Surrogate-model predictions

With ML-estimated DFT-HSE06, we obtain for Pt_{C}-Cu_{i} in 4H-CSi (remark: shallow levels aren't counted) a (2+/+) CTL below the CBM of 2.16 eV.
With ML-predicted DFT-HSE06, we obtain for Ta_{Hf}-Ni_{i} in monoclinic HfO2 in P21/c (remark: shallow levels aren't counted) a (+/0) CTL above the VBM of 4.41 eV.
Calculations on I on N's site next to interstitial Be in wurtzite GaN in P63mc with surrogate DFT-HSE06 yield an association energy (neutral defects, energy cost of separating the pair) of 0.59 eV.
With ML-DFT-HSE06, we obtain for B_{Al}-Be_{Al} in alpha-Al2O3 in R-3c an association energy (EF at the VBM, energy cost of separating the pair) of -0.06 eV.